Compound & Space group & Case & Functional & Remark & Result \\
\hline
Sr$_{6}$In$_{2}$NF & Fm$\bar{3}$m & - & ML-r2SCAN+rVV10 & - & estimated VBM–CBM gap 0.0 eV \\
MoRhPd$_{4}$ & P2/m & - & ML-r2SCAN & - & shear modulus 84 GPa \\
AgNb$_{3}$S$_{6}$ & P6$_{3}$/mcm & - & ML-r2SCAN & - & room-temperature resistivity 129 μΩ-cm \\
PdSiO$_{3}$ & C2/c & - & ML-r2SCAN+U and HSE06 & - & ε$_{s}$ 5.8 \\
copper & - & isolated Ir impurity & ML-r2SCAN & - & ΔH$_{sol}$ (elemental solute reference) 0.3 eV \\
junction between In$_{x}$Al$_{1-x}$As (x = 0.625) and In$_{x}$Al$_{1-x}$As (x = 0.6875) grown on InP(001) & - & - & ML-HSE06 with spin–orbit coupling & this method failed a lab check & conduction band step from In$_{0.625}$Al$_{0.375}$As to In$_{0.6875}$Al$_{0.3125}$As -0.1 eV \\
TlCoCuF6 & R3m & (01-15) surface & ML-r2SCAN & - & E$_{surf}$ 0.4 J/m² \\
Tb2SnSe4 & P2/m & (001) surface & ML-r2SCAN & 4f levels left out & IP 5.0 eV \\
crystalline NbTaN2 on amorphous ZrO2 & - & - & ML-r2SCAN & a learned potential made the glass & work of separation W$_{sep}$ without relaxation 2.1 J/m² \\
GaN (0001) contacted by ZrB$_{2}$ & - & - & ML-r2SCAN & - & interface energy per unit area 0.4 J/m² \\
Tb$_{2}$PdAl & P4/mmm & (111) facet & ML-r2SCAN & - & WF 3.4 eV \\
IrO$_{2}$ (101)/RbLaSe$_{2}$ (0001) interface & - & - & ML-r2SCAN+rVV10 & this method failed a lab check & work of separation 0.5 J/m² \\
AgMg$_{2}$GaSe$_{4}$ & I$\bar{4}$2m & antisite Mg on the Ga sublattice, at the allowed chemical potentials that minimize its formation energy & ML-r2SCAN+rVV10 with HSE06 band edges & further charges may be stable & ΔH$_{f}$ (E$_{F}$ = E$_{VBM}$ + E$_{g}$/2) 0.4 eV \\
amorphous Ge8Te74Se18 & - & - & ML-r2SCAN+rVV10 & a learned potential made the glass & mass density 5.4 g/cm3 \\
YSiBi$_{3}$Sb$_{5}$Pt$_{8}$ & P4$_{2}$/m & - & ML-PBEsol & - & estimated VBM–CBM gap 0.0 eV \\
Si$_{0.75}$La$_{0.25}$O$_{x}$N$_{y}$ glass (N/(N+O) = 0.23) & - & - & ML-r2SCAN & a learned potential made the glass & estimated bandgap with tail states 3.5 eV \\
LaC$_{9}$ & P6/mmm & (10$\bar{1}$1) facet & ML-r2SCAN+rVV10 & - & E$_{surf}$ 1.6 J/m² \\
Al0.5625Ga0.4375N/In0.25Ga0.75N on ZnO(0001) & - & - & ML-HSE06 with spin–orbit coupling & this method failed a lab check & conduction band step from Al$_{0.5625}$Ga$_{0.4375}$N to In$_{0.25}$Ga$_{0.75}$N -1.2 eV \\
Zr$_{3}$SbAsPPd & R3m & - & ML-r2SCAN+rVV10 & - & ΔE$_{f}$ -1.2 eV per atom \\
C$_{0.64}$H$_{0.36}$ glass (ρ = 2.481 g/cm³) & - & - & ML-r2SCAN+rVV10 & a learned potential made the glass & tensile modulus 391 GPa \\
Mo$_{4}$RuPtO$_{16}$ & C2/m & - & ML-r2SCAN+D4 & - & shear modulus 35 GPa \\
CaCN$_{2}$ (01$\bar{1}$2)/InSiTe$_{3}$ (0001) interface & - & - & ML-r2SCAN+rVV10 & this method failed a lab check & work of separation 0.3 J/m² \\
Fm-3m BaS(100) on P-3m1 SnS2(0001) & - & - & ML-r2SCAN+rVV10 with HSE06 band edges & - & valence band step from SnS$_{2}$ to BaS 1.6 eV \\
MgCd3O4 & Pmmm & - & ML-HSE06 & - & ε$_{s}$ 21 \\
K6HfZrN8 & P3m1 & - & ML-r2SCAN & - & ΔE$_{f}$ -0.6 eV per atom \\
Y$_{4}$CoAu$_{3}$Pb$_{4}$ & P$\bar{4}$3m & (311) facet & ML-r2SCAN & - & E$_{surf}$ 1.1 J/m² \\
amorphous Ac52Al34Sr14 oxide & - & - & ML-r2SCAN & a learned potential made the glass & estimated bandgap with tail states 3.7 eV \\
Ga$_{2}$AsP (001) contacted by Sc$_{3}$RuC$_{4}$ & - & - & ML-r2SCAN & - & interface energy per unit area -0.3 J/m² \\
Ti$_{4}$Sn$_{2}$C$_{3}$ & P$\bar{3}$m1 & (01$\bar{1}$1) facet & ML-RPBE & - & ΔE_H (RPBE) -0.2 eV \\
6H-SiC (000$\bar{1}$) contacted by Pd$_{2}$Ge & - & - & ML-r2SCAN & - & interface energy per unit area 1.5 J/m² \\
KNa4GeP3 & Pnma & - & ML-r2SCAN+rVV10 & - & ΔE$_{f}$ -0.5 eV per atom \\
Ta$_{2}$O$_{5}$-ZnO-Al$_{2}$O$_{3}$-ZrO$_{2}$ glass (27 mol% ZnO, 14.3 mol% ZrO$_{2}$ and 8.7 mol% Al$_{2}$O$_{3}$, balance Ta$_{2}$O$_{5}$) & - & - & ML-r2SCAN with HSE06's shift & a learned potential made the glass; this method failed a lab check & estimated Tauc bandgap E$_{g}$ 4.8 eV \\